| compound | symmetry | theory | lowest plasmon energy ħω_pl [eV] |
|---|---|---|---|
| orthorhombic Mn2Pd3In | Cmmm, no. 65 | ML-r²SCAN | 11.1 |